Calculated results with some random noise added

At the approximate hybrid DFT (HSE06) level, a pair made of a S atom occupying a C lattice site and a Ga atom occupying a Si lattice site in 4H-SiC shows a binding energy (positive if bound) for neutral defects of 3.9 eV.